## a-SiO$_2$ covered by Hf$_3$Pb
ML-r²SCAN results
remark: a learned potential made the glass; this method failed a lab check
effective work function of the metal on the dielectric: 4.04 eV

## amorphous Ti45Hf44Y11 oxide
ML-r²SCAN with HSE06's shift results
remark: a learned potential made the glass; this method failed a lab check
predicted Tauc bandgap E$_g$: 4.25 eV

## amorphous Zn55W27Ge18 oxide
ML-r²SCAN with HSE06's shift results
remark: a learned potential made the glass; this method failed a lab check
predicted Tauc bandgap E$_g$: 4.10 eV

## Cd$_{0.625}$Mg$_{0.375}$Te/In$_{0.1875}$Al$_{0.8125}$Sb, strained to GaSb (001)
ML-HSE06 + SOC results
remark: this method failed a lab check
conduction-band edge of In$_{0.1875}$Al$_{0.8125}$Sb above that of Cd$_{0.625}$Mg$_{0.375}$Te: 0.20 eV

## monoclinic H$_{36}$C$_{28}$O$_7$ (C2/c)
ML-r²SCAN+rVV10 results
hole eff. mass: 15.6 m_e

## monoclinic MoFeInN$_2$O$_{12}$ (P2$_1$/c), iron vacancy diffusion, ion charge: 2, path: the easiest
ML-HSE06 on a learned potential's paths results
barrier height for migration: 1.77 eV

## amorphous 73.8SnO$_2$–23.6ZnO–2.6Ga$_2$O$_3$ (mol%)
ML-r²SCAN+rVV10 results
remark: a learned potential made the glass
energy of formation ΔE$_f$: -1.73 eV atom⁻¹

## Fd-3m LuIr2(100) on I-42d AgGaS2(101)
ML-r²SCAN+rVV10 results
remark: this method failed a lab check
W$_{sep}$: 2.49 J/m²

## rhombohedral Mg$_6$IO$_{12}$ (R$\bar{3}$)
ML-HSE06 results
predicted electronic band gap: 0.55 eV

## Pt3Sn(111) on TiSi(110) (FeB structure)
ML-r²SCAN+rVV10 results
remark: this method failed a lab check
W$_{sep}$: 3.21 J/m²

## orthorhombic Cu$_2$BaO$_3$ (Cmmm), barium vacancy diffusion, ion charge: 2, path: the easiest
ML-r²SCAN on a learned potential's paths results
barrier height for migration: 2.32 eV

## orthorhombic Nb$_3$SiTe$_6$ (Pnma), (100)-oriented surface
ML-r²SCAN+rVV10 results
surface formation energy: 0.18 J/m²

## two-layer VBr$_2$
ML-r²SCAN+rVV10 results
remark: this method failed a lab check
work of separation W$_{sep}$: 0.205 J/m²

## β-Al$_{0.5}$In$_{0.25}$Ga$_{1.25}$O$_3$/β-Al$_{1.5}$In$_{0.25}$Ga$_{0.25}$O$_3$, strained to β-Al$_{0.25}$Ga$_{1.75}$O$_3$ (010)
an ML model of a dielectric-dependent hybrid + SOC results
remark: this method failed a lab check
valence-band edge of β-Al$_{0.5}$In$_{0.25}$Ga$_{1.25}$O$_3$ above that of β-Al$_{1.5}$In$_{0.25}$Ga$_{0.25}$O$_3$: 0.30 eV

## amorphous As$_{32}$Ga$_9$Ge$_9$Te$_{33}$S$_{17}$
ML-HSE06 results
remark: a learned potential made the glass
predicted gap without tail states: 1.60 eV

## amorphous Ge$_{15}$S$_{47}$Nb$_{29}$Se$_9$
ML-r²SCAN+rVV10 results
remark: a learned potential made the glass
energy of formation ΔE$_f$: -0.64 eV atom⁻¹

## triclinic Cd$_6$H$_4$FeN$_3$O$_4$S (P$\bar{1}$)
ML-r²SCAN+rVV10 results
effective mass of electrons: 0.46 m_e

## rhombohedral InMgAsTe (R3m)
ML-HSE06 with spin-orbit coupling where it matters, averaged at 300 K, over all directions results
direction-averaged hole mass from HSE06: 0.48 m_e

## amorphous 41In$_2$O$_3$–23Ga$_2$O$_3$–36.1SnO$_2$ (mol%)
ML-r²SCAN results
remark: a learned potential made the glass
DC dielectric constant: 14.8

## monoclinic Zn$_4$CdTe$_4$S (C2/c)
ML-r²SCAN+rVV10 results
effective mass of electrons: 0.138 m_e

## orthorhombic CuAg$_5$Se$_4$ (Immm)
ML-r²SCAN results
ω$_p$: 3.30 eV

## amorphous 30.7Ta$_2$O$_5$–48.4TiO$_2$–20.9PbO (mol%)
ML-r²SCAN with HSE06's shift results
remark: a learned potential made the glass; this method failed a lab check
predicted Tauc bandgap E$_g$: 4.09 eV

## Zr4CoGa (P4/mcc)
ML-r²SCAN results
shear modulus: 27.3 GPa

## amorphous 47ZrO$_2$–22CaO–19MgO–12SiO$_2$ (mol%)
ML-r²SCAN results
remark: a learned potential made the glass
DC dielectric constant: 16.2

## β-Al0.75In0.25GaO3/β-In2O3 on β-Al0.75In0.25GaO3(−201)
an ML model of a dielectric-dependent hybrid + SOC results
remark: this method failed a lab check
valence-band edge of β-Al$_{0.75}$In$_{0.25}$GaO$_3$ above that of β-In$_2$O$_3$: -0.64 eV

## monolayer MoS2 on Pd(110)
ML-r²SCAN+rVV10 with HSE06 band edges results
remark: this method failed a lab check
Φ$_{Bn}$: 0.91 eV

## cubic InRhTm$_4$ (F$\bar{4}$3m), (111)-oriented surface
ML-r²SCAN results
surface formation energy: 1.24 J/m²

## a-P$_{0.6}$Sc$_{0.4}$O$_{2.1}$/GaN
ML-r²SCAN with hybrid band edges results
remark: a learned potential made the glass; this method failed a lab check
electron injection barrier: 3.78 eV

## Ru(0001) on Li2O(111) (antifluorite structure)
ML-r²SCAN+rVV10 with HSE06 band edges results
Φ$_{Bn}$: 5.19 eV

## film of Ga(010) on Pb-terminated PbTiO$_3$(100) (tetragonal perovskite type)
ML-r²SCAN+rVV10 with HSE06 band edges results
Φ$_{Bn}$: 1.36 eV

## monoclinic bismuth telluride (Bi$_2$Te$_3$) (P2$_1$/m), (10$\bar{1}$)-oriented surface, from the bulk band edges
ML-HSE06 results
valence band maximum below the vacuum level: 5.27 eV

## Hf2Ti4Rh2CN3 (Fd-3m)
ML-r²SCAN results
room-temperature resistivity: 62 micro-ohm cm